Learned estimates of DFT results for materials that may not exist (not calculations)

## TaOIrZn (space group F-43m)
ML-r2SCAN meta-GGA results
bare conduction-electron plasma energy E_p: 4.04 eV

## GaNbAuZn (space group Pmmm)
ML-r2SCAN meta-GGA results
bare conduction-electron plasma energy E_p: 4.46 eV

## MoCrGa (space group I4mm, no. 107)
ML-r2SCAN meta-GGA results
bare conduction-electron plasma energy E_p: 2.43 eV

## MgAg4Sn2Ga2 (space group C2/m, no. 12)
ML-r2SCAN meta-GGA results
bare conduction-electron plasma energy E_p: 6.26 eV

## WAlGa (space group Pnma, no. 62)
ML-r2SCAN meta-GGA results
bare conduction-electron plasma energy E_p: 2.53 eV

## Sr2RhSnO6 (space group P4/mmm, no. 123)
ML-r2SCAN+U results
bare conduction-electron plasma energy E_p: 1.83 eV

## LaRhSn3 (space group I4mm, no. 107)
ML-r2SCAN meta-GGA results
bare conduction-electron plasma energy E_p: 3.47 eV

## CaPd2Ga (space group Pnma, no. 62)
ML-r2SCAN meta-GGA results
bare conduction-electron plasma energy E_p: 4.23 eV

## ordered Hf11Sb3Te1.5Se0.5 (space group P4mm, no. 99)
ML-r2SCAN meta-GGA results
bare conduction-electron plasma energy E_p: 3.07 eV

## Ba4Y3 (space group I4/mmm, no. 139)
ML-r2SCAN meta-GGA results
bare conduction-electron plasma energy E_p: 1.85 eV

## BiPtS (space group P2_13, no. 198)
ML-r2SCAN meta-GGA results
bare conduction-electron plasma energy E_p: 2.91 eV

## Y4Al9ZnAu2 (space group P6_322, no. 182)
ML-r2SCAN meta-GGA results
bare conduction-electron plasma energy E_p: 3.14 eV

## SrScIn2 (space group P4/mmm)
ML-r2SCAN meta-GGA results
bare conduction-electron plasma energy E_p: 4.27 eV

## Pt2AuZn4 (space group I-43m, no. 217)
ML-r2SCAN meta-GGA results
bare conduction-electron plasma energy E_p: 6.21 eV

## PaUTi (space group P6/mmm, no. 191)
ML-r2SCAN meta-GGA results
bare conduction-electron plasma energy E_p: 3.69 eV

## ScTi3RuC2N5 (space group Pmma, no. 51)
ML-r2SCAN meta-GGA results
bare conduction-electron plasma energy E_p: 2.71 eV

## Ba4PdS (space group C2/m)
ML-r2SCAN+rVV10 results
bare conduction-electron plasma energy E_p: 1.74 eV

## Hf8Mg7Zr17Ru4 (space group Pmmn, no. 59)
ML-r2SCAN meta-GGA results
bare conduction-electron plasma energy E_p: 2.20 eV

## Sr2In4GaPd2Pt9Au4 (space group P4/mmm, no. 123)
ML-r2SCAN meta-GGA results
bare conduction-electron plasma energy E_p: 3.85 eV

## YScAgAl (space group F-43m)
ML-r2SCAN meta-GGA results
bare conduction-electron plasma energy E_p: 3.26 eV

## HfCo4Ru (space group F-43m, no. 216)
ML-r2SCAN meta-GGA results
bare conduction-electron plasma energy E_p: 3.23 eV

## AgCu7Ga2 (space group P4/mmm, no. 123)
ML-r2SCAN meta-GGA results
bare conduction-electron plasma energy E_p: 7.88 eV

## Zn10GaSn (space group Pbca, no. 61)
ML-r2SCAN meta-GGA results
bare conduction-electron plasma energy E_p: 7.72 eV

## Y3Ir4Au (space group P-62m)
ML-r2SCAN meta-GGA results
bare conduction-electron plasma energy E_p: 2.99 eV

## Ca3Y5Se8 (space group R-3m, no. 166)
ML-r2SCAN meta-GGA results
bare conduction-electron plasma energy E_p: 4.23 eV

## AgMg7Al2 (space group I4/mmm, no. 139)
ML-r2SCAN meta-GGA results
bare conduction-electron plasma energy E_p: 5.73 eV

## SrSn11Cu (space group C2/m, no. 12)
ML-r2SCAN meta-GGA results
bare conduction-electron plasma energy E_p: 4.49 eV

## Sc3Zn2GaGe4Pt (space group P3, no. 143)
ML-r2SCAN meta-GGA results
bare conduction-electron plasma energy E_p: 2.62 eV

## W7Mo24Cr (space group Fm-3m, no. 225)
ML-r2SCAN meta-GGA results
bare conduction-electron plasma energy E_p: 6.12 eV

## Zr2Sc6Ni2NO2 (space group P-62m)
ML-r2SCAN meta-GGA results
bare conduction-electron plasma energy E_p: 2.21 eV

## SrCu4Zn8 (space group I4/mmm, no. 139)
ML-r2SCAN meta-GGA results
bare conduction-electron plasma energy E_p: 5.52 eV

## Sc2InSn2 (space group P4/mbm, no. 127)
ML-r2SCAN meta-GGA results
bare conduction-electron plasma energy E_p: 3.42 eV